formula, theory, valence band offset of MgCl2 with respect to GeTe [eV]
MgCl2(0001) [P-3m1] on GeTe(111) [Fm-3m], ML-r2SCAN+rVV10 with HSE06 band edges, -4.73